Machine-learning estimates, not calculations

surrogate r2SCAN+rVV10 predicts that Sn(101) on a Ti(10-10) substrate has an ideal work of separation of 3 J/m2.
surrogate r2SCAN+rVV10 gives BaCO₃(101) on a ZnO(11-20) substrate an ideal work of separation of 0.7 J/m2.